Predictions of a model fitted to DFT for real and hypothetical materials (not calculations)

formula & theory & remark & formation energy [eV/atom] \\
\hline
Ge$_{35}$Te$_{31}$As$_{23}$Si$_{11}$ glass & ML-r2SCAN+rVV10 & a learned potential made the glass & 0.1 \\
Si$_{0.77}$Y$_{0.23}$O$_{0.53}$N$_{0.9}$ glass & ML-r2SCAN+rVV10 & a learned potential made the glass & -1.9 \\
amorphous Zr53Nb30B6Mg11 & ML-DFT (r2SCAN) & a learned potential made the glass & 0.1 \\
amorphous Ga66Hf34 oxide & ML-r2SCAN+rVV10 & a learned potential made the glass & -2.6 \\
SiO$_{2}$-SrO-P$_{2}$O$_{5}$ glass (molar ratio 77.9:19.5:2.6) & ML-r2SCAN+rVV10 & a learned potential made the glass & -3.0 \\
Se$_{54}$Te$_{33}$B$_{13}$ glass & ML-r2SCAN+rVV10 & a learned potential made the glass & -0.1 \\
SnO$_{2}$-In$_{2}$O$_{3}$-WO$_{3}$ glass (molar ratio 53.4:24.2:22.4) & ML-r2SCAN+rVV10 & a learned potential made the glass & -1.9 \\
non-crystalline Co$_{91}$P$_{9}$ & ML-DFT (r2SCAN) & a learned potential made the glass & 0.0 \\
Nb$_{2}$O$_{5}$-TiO$_{2}$ glass (molar ratio 42.9:57.1) & ML-r2SCAN+rVV10 & a learned potential made the glass & -3.0 \\
La$_{2}$O$_{3}$-Ta$_{2}$O$_{5}$-HfO$_{2}$ glass (molar ratio 52.6:19.8:27.6) & ML-r2SCAN+rVV10 & a learned potential made the glass & -3.6 \\
MgO-Ta$_{2}$O$_{5}$ glass (molar ratio 67.5:32.5) & ML-r2SCAN+rVV10 & a learned potential made the glass & -3.0 \\
Hf$_{0.95}$Al$_{0.05}$O$_{0.83}$N$_{0.76}$ glass & ML-r2SCAN+rVV10 & a learned potential made the glass & -2.7 \\